According to ML-r2SCAN meta-GGA, GaV on an a-ZrO2 substrate (remark: a learned potential made the glass; this method failed a lab check) has an effective work function of 4.06 eV.

According to ML-r2SCAN meta-GGA, Ir3Lu on an a-HfO2 substrate (remark: a learned potential made the glass; this method failed a lab check) has an effective work function of 4.04 eV.

At the ML-r2SCAN meta-GGA level, crystalline Ru3W on an a-HfO2 substrate, with 2 interfacial O atoms per nm² (remark: a learned potential made the glass; this method failed a lab check) shows an effective work function of 4.46 eV.

According to ML-r2SCAN meta-GGA, CdHf on an a-ZrO2 substrate (remark: a learned potential made the glass; this method failed a lab check) has an effective work function of 3.68 eV.

According to ML-r2SCAN meta-GGA, crystalline Mo3La on an a-ZrO2 substrate (remark: a learned potential made the glass; this method failed a lab check) has an effective work function of 3.57 eV.

At the ML-r2SCAN meta-GGA level, crystalline W3PtN4 on an a-ZrO2 substrate (remark: a learned potential made the glass; this method failed a lab check) shows an effective work function of 4.44 eV.

At the ML-r2SCAN meta-GGA level, crystalline Ta3HfN4 on amorphous HfSiO4 (remark: a learned potential made the glass; this method failed a lab check) shows an effective work function of 4.83 eV.

At the ML-r2SCAN meta-GGA level, crystalline V3Al on an a-HfO2 substrate (remark: a learned potential made the glass; this method failed a lab check) shows an effective work function of 3.78 eV.

At the ML-r2SCAN meta-GGA level, Y3Tl on an a-Al2O3 substrate (remark: a learned potential made the glass; this method failed a lab check) shows an effective work function of 3.40 eV.

At the ML-r2SCAN meta-GGA level, crystalline AlZn on an a-HfO2 substrate (remark: a learned potential made the glass; this method failed a lab check) shows an effective work function of 3.56 eV.

According to ML-r2SCAN meta-GGA, Sr on amorphous HfSiO4 with 2 O/nm² between them (remark: a learned potential made the glass; this method failed a lab check) has an effective work function of 3.67 eV.

According to ML-r2SCAN meta-GGA, crystalline NbRu on amorphous Al2O3 with 4.5 O/nm² between them (remark: a learned potential made the glass; this method failed a lab check) has an effective work function of 4.55 eV.

According to ML-r2SCAN meta-GGA, Sc3Mg on amorphous ZrO2 (remark: a learned potential made the glass; this method failed a lab check) has an effective work function of 3.57 eV.

According to ML-r2SCAN meta-GGA, Ti3Pb on an a-HfO2 substrate (remark: a learned potential made the glass; this method failed a lab check) has an effective work function of 3.62 eV.

According to ML-r2SCAN meta-GGA, Ru3Ta on amorphous ZrO2 (remark: a learned potential made the glass; this method failed a lab check) has an effective work function of 4.28 eV.

At the ML-r2SCAN meta-GGA level, Nb3Pd on an a-ZrO2 substrate (remark: a learned potential made the glass; this method failed a lab check) shows an effective work function of 3.99 eV.